# Surrogate-model predictions for real and hypothetical materials (not calculations)

monoclinic Tl3CrSe3 (001) surface (P21/m), from the bulk band edges by ML-HSE06 → VBM depth below vacuum 3.89 eV
junction between ZnTe0.75Se0.25 and InP0.0625As0.9375, coherently strained to (001)-oriented GaSb by ML-HSE06+SOC (remark: this method failed a lab check) → conduction band offset E_c(InAs0.9375P0.0625) − E_c(ZnSe0.25Te0.75) -1.23 eV
GaSbO4 (Cmmm) by ML-r2SCAN → electron effective mass m* 0.240 m_e
a-Ti0.66Ga0.34O1.83 by ML-r2SCAN (remark: a learned potential made the glass) → static dielectric constant 22.4